Y(0001) deposited on ZrC(110) by ML-r2SCAN+rVV10 (remark: this method failed a lab check) → work of separation W_sep 4.0 J m-2
cesium rubidium hafnium oxide (Cs3RbHf2O6) in Ama2 by ML-DFT (r2SCAN) → shear modulus of elasticity 17 GPa
TlCsHP3O10 in C2 by ML-r2SCAN+U → valence-band hole effective mass 8 m_e
amorphous Mo0.75N0.25 by ML-DFT (r2SCAN) (remark: a learned potential made the glass; the modulus is about 15% above a fully relaxed glass's) → modulus of elasticity 209 GPa
sodium cerium silver selenide (Na3Ce2AgSe6) in C2/m by ML-r2SCAN+rVV10 → bulk modulus B_0 41 GPa
cubic HfN(100)/cubic CaO(100) Schottky contact by ML-r2SCAN+rVV10 with HSE06 band edges (remark: this method failed a lab check) → n-type SBH 0.7 eV
wurtzite-stannite CdCu2SiSe4, substitutional Mg impurity at the Se site by ML-DD-RSH-CAM (remark: further charges may be stable) → E(0/-) - E_VBM 1.9 eV
C6H9GdO9 in P21 by ML-DFT (r2SCAN) → shear modulus of elasticity 17 GPa
osmium copper germanide (OsCuGe) in P1 by ML-DFT (r2SCAN) (remark: without LO-TO splitting) → highest Γ-point phonon frequency 296 1/cm
ZnSe(001)–C49-TiSi2 interface by ML-DFT (r2SCAN) → interface energy per unit area 0.5 J m-2
amorphous Ru0.7Si0.3O1.65 on Ge by ML-r2SCAN with hybrid band edges, after melting in r2SCAN (remark: this method failed a lab check) → conduction band discontinuity (insulator relative to the semiconductor) 1.4 eV
ZnHg2Cd2S5 in P21/c, neutral S vacancy, S-rich by ML-DFT (r2SCAN) → formation energy E_f 1.5 eV
strontium calcium aluminum nitride (Sr2CaAlN3) in P4/mmm, one calcium and one strontium atom with their lattice sites swapped, charge: 0 by ML-DFT (r2SCAN) → formation energy of a pair of neighbouring anti-site defects -0.1 eV
zirconium selenide (Zr2Se3) in Cc by ML-DFT (r2SCAN) → shear modulus of elasticity 43 GPa
V(110) deposited on Li3PO4(010) by ML-r2SCAN+rVV10 (remark: this method failed a lab check) → work of separation W_sep 0.9 J m-2
Fm-3m ThN(110) on Pnma SrSnO3(010) by ML-r2SCAN+rVV10 with HSE06 band edges (remark: this method failed a lab check) → n-type SBH -0.3 eV
potassium lanthanum molybdenum oxide (KLaMo2O8) in C2/m, K-on-O antisite defect by ML-hybrid DFT (HSE06) (remark: further charges may be stable) → E(+/0) - E_VBM 3.9 eV
calcium titanium tungsten nitride (Ca3Ti3WN8) in I-4m2 by ML-DFT (r2SCAN) → estimated bandgap energy 0.5 eV
junction between SiGe (Ge fraction 0.09375) and ZnMgS (Zn fraction 0.125) (substrate: InP(001)) by ML-HSE06 + SOC (remark: this method failed a lab check) → conduction-band offset (second layer minus the first layer) 1.0 eV
tetragonal Rb2HgO2(110)/trigonal SrMg2N2(0001) junction by ML-r2SCAN+rVV10 with HSE06 band edges → valence-band offset (film minus the substrate) -2.2 eV
amorphous Sn0.4Ge0.3Te0.3 by ML-r2SCAN+rVV10 (remark: a learned potential made the glass) → formation energy per atom 0.1 eV atom⁻¹
tetragonal TaP(103)/cubic RuSi(100) Schottky contact by ML-r2SCAN+rVV10 with HSE06 band edges (remark: this method failed a lab check) → n-type SBH 0.4 eV
Mo5CoIr6 intermetallic in Immm by ML-DFT (r2SCAN) → plasma frequency 4.2 eV
AlCaGeN3 in Cc by ML-r2SCAN+rVV10 → shear modulus of elasticity 86 GPa
indium aluminum carbide (InAlC2) in P3m1 by ML-r2SCAN+rVV10 → formation energy per atom 0.1 eV atom⁻¹
largely disordered RuTi on amorphous Al2O3 with 4.5 O/nm² between them by ML-DFT (r2SCAN) (remark: a learned potential made the glass) → unrelaxed W_ad 3.2 J m-2
magnesium aluminum oxide (Mg2Al2O5) in Ima2 by ML-DFT (r2SCAN) → estimated bandgap energy 4.4 eV
rock-salt NbN(100)/orthorhombic MoO3(100) Schottky contact by ML-r2SCAN+rVV10 with HSE06 band edges (remark: this method failed a lab check) → n-type SBH 0.2 eV
C8H20ClLiO8 in C2/c by ML-r2SCAN+rVV10 → valence-band hole effective mass 14 m_e
K3Nb2S11 in Fmmm by ML-r2SCAN+rVV10 → conduction-band effective mass 4 m_e
lithium protactinium uranium oxide (LiPaUO6) in P-1, (01-1) surface, from the bulk band edges by ML-hybrid DFT (HSE06) → E_vac − E_VBM 7.9 eV
scandium iron oxide (Sc2Fe4O9) in C2/m, (100) surface by ML-DFT (r2SCAN) → surface formation energy 1.1 J m-2